Estimated by a model fitted to DFT

We ran estimated HSE06 on the Hf_Zr–K_Si pair in zircon (ZrSiO4) and found that its binding energy (positive if they attract) (Hf_Zr(0) + K_Si(+2) → Hf_Zr–K_Si(+2)) is 0.33 eV.
When a vacancy of N next to interstitial Ni in wurtzite AlN (P63mc) is calculated with ML-estimated HSE06, the binding energy (positive if they attract) (v_N(+1) + Ni_i(0) → v_N–Ni_i(+1)) is 1.19 eV.
We ran estimated r²SCAN on Ag migration by the interstitial mechanism in HfO2 (P21/c) (monoclinic, charge 0) and found that its migration barrier is 1.86 eV.
We ran estimated HSE06 on the Li_Mg–P_O pair in MgO and found that its binding energy (positive if they attract) (Li_Mg(-1) + P_O(0) → Li_Mg–P_O(-1)) is 0.42 eV.
We ran ML-estimated r²SCAN on Pt_i migration in orthorhombic YF3 (charge state +2) and found that its migration barrier is 1.84 eV.
We ran estimated HSE06 on the C_Te–P_Te pair in CdTe and found that its binding energy (positive if they attract) (between neutral defects) is 0.35 eV.
When the P_S–Sr_Mo pair in molybdenite (MoS2) (P63/mmc) is calculated with ML-HSE06, the binding energy (positive if they attract) (P_S(-1) + Sr_Mo(0) + 2 h⁺ → P_S–Sr_Mo(+1)) is 1.24 eV.
When the Ga_Si–Cr_i pair in α-quartz SiO2 (P3221) is calculated with surrogate HSE06, the binding energy (positive if they attract) (Fermi level at the valence band's top) is 1.5 eV.
We ran surrogate HSE06 on S migration by the vacancy mechanism in LiTaO3 (R3c) (rhombohedral, on O's site, paired with a vacancy of O, charge 0) and found that its migration barrier is 3.53 eV.
When Re migration by the vacancy mechanism in C (Fd-3m) (diamond-cubic, on C's site, paired with a vacancy of C, charge -2) is calculated with ML-r²SCAN, the migration barrier is 6.91 eV.
When the Hf_La–Se_O pair in hexagonal La2O3 (P-3m1) is calculated with ML-HSE06 (remark: shallow levels aren't counted), the transition level above valence band (+3/+1) is 1.63 eV.
When B on Sn's site next to Ge on Sn's site in α-SnO (P4/nmm) is calculated with surrogate HSE06 (remark: shallow levels aren't counted), the transition level above valence band (0/-1) is 0.47 eV.